Learned estimates of DFT results for known or invented materials (not simulated directly)

## Na3LaSb2Te6 (C2/m)
ML-r2SCAN+rVV10 results
ΔHf: -0.90 eV atom⁻¹

## TaSbO4(010) slab (Pc)
ML-RPBE results
RPBE adsorption energy of H: 0.60 eV

## AlInP2(100) [zincblende (110)]/SnO2(110) heterojunction, fit 2
ML-r2SCAN+rVV10 with HSE06 band edges results
valence band offset of AlInP2 with respect to SnO2: 2.42 eV

## P-3m1 SnS2(0001) on F-43m ScAuSn(110)
ML-r2SCAN+rVV10 with HSE06 band edges results
valence band offset of SnS2 with respect to ScAuSn: -1.83 eV

## amorphous In0.54Si0.22Mg0.15Zn0.09O1.49
ML-r2SCAN+rVV10 results
remark: a learned potential made the glass
ΔE_form: -2.22 eV atom⁻¹

## RuAl(110)/corundum-structured Al2O3(0001)
ML-r2SCAN+rVV10 with HSE06 band edges results
Schottky barrier to the conduction band: 5.08 eV

## ordered MgTe0.75S0.25 (R3m)
ML-r2SCAN+rVV10 results
estimated Eg: 2.32 eV

## BeSn(PO4)2 (P2/m), evaluated at temperature T = 300 K
ML-r2SCAN results
κL (isotopically pure): 9.7 W/(m·K)